Learned estimates of DFT results for materials that may not exist.

CePd2Si in Pnma, No. 62 | ML-r2SCAN | imaginary part of the interband dielectric function at 2 eV: 20.3